## TiSb2(101) (I4/mcm)/SbI3(01-12) (R-3) interface
ML-r2SCAN+rVV10 with HSE06 band edges results
remark: this method failed a lab check
electron barrier: 0.7 eV

## Bi3Se4(0001) (R-3m)/Si(100) (Fd-3m) interface
ML-r2SCAN+rVV10 with HSE06 band edges results
remark: this method failed a lab check
electron barrier: 0.5 eV

## HfTe3(001) (P21/m)/ZnS(110) (F-43m) interface, lattice match 2
ML-r2SCAN+rVV10 with HSE06 band edges results
remark: this method failed a lab check
electron barrier: 1.9 eV

## Pm-3m YPt3(110) on Pnma Sr2Si(100), fit 2
ML-r2SCAN+rVV10 with HSE06 band edges results
remark: this method failed a lab check
electron barrier: 0.4 eV